However they are worded, all statements below give machine-learned estimates of the named method's results, not calculations or measurements. Some random noise has been added.

At the ML-estimated r2SCAN level, the relaxed work of separation for the Os(0001)-on-Nb2O5(111) (B-type pentoxide structure) interface carrying 11.9 atoms of Cl per square nanometre (remark: not checked against measurements) is about 0.2 J/m2.
This section concerns Ir(111) on RuO2(110) (rutile structure) with Cl impurities at 3.8e14 cm⁻² between them (remark: this method has passed no lab check, and failed one on pairs that react), whose impurity-modified work of separation in ML-estimated r2SCAN+rVV10 is about 0.7 J/m².
Note that the ML-estimated r2SCAN+rVV10 impurity-modified work of separation for a layer of Re(0001) on a substrate of Hf-ended SrHfO3(010) (orthorhombic perovskite structure) with C at an areal density of 9.0 nm^-2 sandwiched between them (remark: this method failed a lab check: a work of adhesion's change between two substrates) is 1.3 J/m2.
Q: What is the ML-estimated r2SCAN relaxed separation energy per unit area for an interface holding 6.1 B atoms per square nanometre between Au(111) and WB(112) (α-MoB structure) (remark: not checked against measurements)? A: 2.0 J/m².
